Properties predicted by machine learning (not simulated directly):

K3Li2F6 [Fmmm] by ML-r²SCAN -> stiffness coefficient c13 23 GPa
Sc5Mg4Ti [P4/mmm] by ML-r²SCAN -> stiffness coefficient c13 48 GPa
Sr3Cu2Au [P-3m1] by ML-r²SCAN -> stiffness coefficient c13 24 GPa
MgTiPt6 [P4/mmm] by ML-r²SCAN -> stiffness coefficient c13 183 GPa
Hf8Nb5Al2Ga5 [I4/mcm] by ML-r²SCAN -> stiffness coefficient c13 83 GPa
AlBiF6 [R-3] by ML-r2SCAN+U -> stiffness coefficient c13 17 GPa
NbGa2Ni14GePd2 [P4/mmm] by ML-r²SCAN -> stiffness coefficient c13 175 GPa
Sc6IrSb2 [P-62m] by ML-r²SCAN -> stiffness coefficient c13 60 GPa
Pb2CoTeO6 [C2/m] by ML-r2SCAN+U -> stiffness coefficient c13 111 GPa
SrCaAgRh2 [Pmmm] by ML-r²SCAN -> stiffness coefficient c13 47 GPa
Hf3RhIr2Ag3 [P-62m] by ML-r²SCAN -> stiffness coefficient c13 133 GPa
Ag10Te3S2 [P212121] by ML-r²SCAN -> stiffness coefficient c13 47 GPa
C17H14N4S [P21] by ML-r2SCAN+rVV10 -> stiffness coefficient c13 7 GPa
Ti9Al7Bi3Mo3Pd6 [P2/m] by ML-r²SCAN -> stiffness coefficient c13 75 GPa
Ti2SiNi3Rh3 [P-1] by ML-r²SCAN -> stiffness coefficient c13 167 GPa
Mn8Fe3Pd2Rh3 [P4mm] by ML-r²SCAN -> stiffness coefficient c13 118 GPa